These calculated values have been blurred a little, so none is exact

## baddeleyite-type HfO2, N_O substitutional defect and La on the Hf sublattice side by side
approximate HSE06 results
remark: La_Hf–N_O(0) has rearranged away from the named sites; the host may rearrange around La_Hf–N_O(0)
binding energy (positive if they attract) (between neutral defects): 2.05 eV

## ZnTe (F-43m), N_Te-N_Te complex
approximate HSE06 results
remark: a lower state of N_Te–N_Te(-1) may be missing
binding energy (positive if they attract) (between neutral defects): -0.35 eV

## wurtzite AlN, complex of Mg on the Al site and substitutional Zr on the Al sublattice
approximate HSE06 results
remark: at or just beyond a band edge in HSE06
ε(-1/-2) measured down from the conduction band edge: 0.32 eV

## Cu2O, Si on interstitial sites, q = 0, cuprite
approximate r2SCAN results
remark: The search reached its limit of time before it had tried every likely hop, so a lower path is likelier than usual; The lowest form's or the saddle's largest moves, in the smaller cell and then in HSE06, add up to over 0.8 Å, so HSE06's value is less sure
migration enthalpy (in all three dimensions): 2.85 eV

## β-Ga2O3, Cl(O) diffusing via V(O) carrying total charge +3
approximate r2SCAN results
remark: The guest and the vacancy have formal charges of one sign, so they may repel, and be kept together only by the definition
long-range migration barrier (along [0 1 0]): 2 eV

## bixbyite Sc2O3, Zr on Sc's site next to Zr on Sc's site
approximate HSE06 results
transition level below conduction band (-1/-2): 0.01 eV

## α-Al2O3, Zr at an Al site paired with interstitial H
approximate HSE06 results
energy lowering upon pairing, Zr_Al(+1) + H_i(-1) → Zr_Al–H_i(0): 1.97 eV

## zinc-blende GaAs (F-43m), substitutional Cu on the Ga site and the H_i defect on neighbouring sites
approximate HSE06 results
fixed-charge binding energy for Cu_Ga(-1) + H_i(+1) → Cu_Ga–H_i(0): 0.95 eV

## bulk hexagonal BN, nearest-neighbor pair of a Si_B substitution and a Si atom occupying a B site
approximate HSE06 results
binding energy of the pair in charge state 0: 0.92 eV

## quartz (SiO2) (P3221), nearest-neighbour configuration of C occupying one Si site and a single C atom replacing O
approximate HSE06 results
remark: C_O–C_Si(-2) has rearranged away from the named sites
ε(0/-2) above the valence band maximum: 5.31 eV

## wurtzite GaN (P63mc), Ge occupying one Ga site next to Ca substituting for Ga
approximate HSE06 results
pair binding energy for a Fermi level at the valence band's top: 0.67 eV

## InGaZnO4 (P2/m), Fe(i)^+2, ordered crystalline, unpaired electrons: 4
approximate r2SCAN results
energy barrier for diffusion (excluding formation) (along [0 1 0]): 1.26 eV

## zircon, ZrSiO4, Cl on interstitial sites in the +1 charge state
approximate HSE06 results
migration energy (along [0 0 1]): 0.08 eV

## WS2, H interstitial with charge -1, bulk 2H
approximate r2SCAN results
remark: r2SCAN's barrier changed by -0.10 eV from the smaller supercell to the larger, so it may not be converged in the cell's size
migration enthalpy (within the (0 0 1) plane): 0.46 eV

## diamond-cubic Ge (Fd-3m), C occupying one Ge site in the first coordination shell of an extra Li atom between lattice sites
approximate HSE06 results
pair binding energy for a Fermi level at mid-gap: 0 eV

## bixbyite In2O3 (Ia-3), nearest-neighbour configuration of an extra O atom between lattice sites and a single O interstitial
approximate HSE06 results
fixed-charge binding energy (q = -2): 0.43 eV

## Ag, Pt_Ag bound to a nearest-neighbour Ag vacancy, fcc
approximate r2SCAN results
migration barrier (in all three dimensions): 1.51 eV

## CaF2 (Fm-3m), Y atom occupying a Ca site next to a vacant Ca site
approximate HSE06 results
energy of the 0/-1 transition above the valence band top: 1.11 eV

## baddeleyite (ZrO2), vacant O site next to Mg substituting for Zr
approximate HSE06 results
remark: the host may rearrange around Mg_Zr–v_O(+2); the host may rearrange around Mg_Zr(+2)
equilibrium binding energy at the host's own trapped hole's level: 0.24 eV

## β-SiC, Al_Si-C_Si complex
approximate HSE06 results
thermodynamic 0/-1 level above the valence band: 0.1 eV

## Hf0.5Zr0.5O2 in hafnia's polar orthorhombic form, with Hf and Zr in alternate (001) planes, W replacing a Hf atom beside Sc at a Hf site
approximate HSE06 results
remark: some electrons of Sc_Hf–W_Hf(-4) may be the host's own
-2/-4 level relative to the VBM: 4.93 eV

## β-Si3N4, nearest-neighbor pair of Ti in place of one Si atom and C at a N site
approximate HSE06 results
energy of the +1/0 transition below the conduction band bottom: 4.29 eV

## hexagonal La2O3, nearest-neighbour configuration of one Ge atom in place of a host La atom and a single Ge atom replacing La
approximate HSE06 results
complex binding energy, Ge_La(-1) + Ge_La(+1) → Ge_La–Ge_La(0): 0.69 eV

## diamond cubic Si, Ga_Si-Zn_Si complex
approximate HSE06 results
binding energy of the neutral pair: 1.38 eV